# Output of a DFT surrogate for known or invented materials (not calculations)

[ML-r²SCAN+rVV10] amorphous Ga86Si14 oxide (remark: a learned potential made the glass): formation energy relative to the pure elements = -2.15 eV/atom
[ML-r²SCAN] CaRhC2(111) surface [Amm2]: work function φ = 3.39 eV
[ML-r²SCAN+rVV10 with HSE06 band edges] BiTaO4(010) covered by Ho2O2Se(01-11) (remark: 4f levels left out): VBO (Ho2O2Se relative to BiTaO4) = 1.64 eV
[ML-r²SCAN with HSE06 band edges] HfSiF8 [Cccm], sulfur replacing fluorine (remark: further charges may be stable): charge-state transition level (+/0) referenced to the VBM = 3.57 eV